Estimates for ideal, clean interfaces

Calculations on orthorhombic Ti$_6$Ge$_5$ (011) on Fe2P-type Pd$_2$Si (10-10) with estimated r²SCAN+rVV10 yield a work of separation of 3.46 J/m².
With estimated r²SCAN+rVV10, we obtain for hexagonal Mg (0001) on tetragonal V$_8$N (100) a work of separation of 2.79 J/m².
Calculations on trigonal Ag$_2$F (01-11) on cubic Ir$_3$Ge$_7$ (110) with estimated r²SCAN+rVV10 yield a work of separation of 1.79 J/m².
Calculations on rhombohedral As (0001) on trigonal SnSe$_2$ (0001) with estimated r²SCAN+rVV10 (remark: this method failed a lab check: work of separation) yield a work of separation of 0.39 J/m².
With estimated r²SCAN+rVV10, we obtain for bct In (001) on rhombohedral Bi$_4$Se$_3$ (0001) a work of separation of 0.5 J/m².
Calculations on tetragonal Zr$_9$S$_2$ (001) on marcasite-type OsSb$_2$ (101) with estimated r²SCAN+rVV10 (remark: this method failed a lab check: work of separation) yield a work of separation of 3.46 J/m².
Calculations on cubic Laves phase LuIr$_2$ (111) on orthorhombic IrGe (101) with estimated r²SCAN+rVV10 yield a work of separation of 3.69 J/m².
Calculations on cubic YB$_6$ (110) on cuprite Cu$_2$O (110) with estimated r²SCAN+rVV10 (remark: this method failed a lab check: work of separation) yield a work of separation of 2.68 J/m².
Calculations on orthorhombic CaTi$_2$O$_4$ (010) on cubic NaF (100) with estimated r²SCAN+rVV10 (remark: this method failed a lab check: work of separation) yield a work of separation of 0.95 J/m².
With estimated r²SCAN+rVV10, we obtain for cubic ZrO$_2$ (110) on zinc-blende AgI (110) a work of separation of 0.63 J/m².
With estimated r²SCAN+rVV10, we obtain for orthorhombic Ba$_2$ZnSb$_2$ (011) on rhombohedral MoS$_2$ (0001) a work of separation of 0.36 J/m².
With estimated r²SCAN+rVV10, we obtain for orthorhombic Nb$_3$B$_4$ (001) on monoclinic Y$_2$GeO$_5$ (20-1) (remark: this method failed a lab check: work of separation) a work of separation of 2.27 J/m².
With estimated r²SCAN+rVV10, we obtain for I4/mmm HfH2(101) on C2/m Ni3Sn4(001) a work of separation of 2.09 J/m².
With estimated r²SCAN+rVV10, we obtain for orthorhombic VB (111) on tetragonal TiAl$_3$ (001) a work of separation of 3.98 J/m².
Calculations on La (111) in contact with polar orthorhombic hafnia-structured HfO$_2$ (110) with estimated r²SCAN+rVV10 (remark: this method failed a lab check: a work of adhesion's change between two substrates) yield a work of separation of 1.83 J/m².
With estimated r²SCAN+rVV10, we obtain for face-centered cubic Rh (111) on face-centered cubic Pt (111) a work of separation of 4.29 J/m².